Learned estimates of DFT results for possibly hypothetical materials

Calculations on SiTeS [C2/m] with ML-r2SCAN+rVV10 yield a rigidity modulus of 7 GPa.
Calculations on HfTa4MnGaRh7 [Pm] with ML-r2SCAN meta-GGA yield a rigidity modulus of 73 GPa.
With ML-r2SCAN meta-GGA, we obtain for CuTa3O8 [C2/c] a rigidity modulus of 61 GPa.
Calculations on Co4ZnLiGe2 [R-3m] with ML-r2SCAN meta-GGA yield a rigidity modulus of 90 GPa.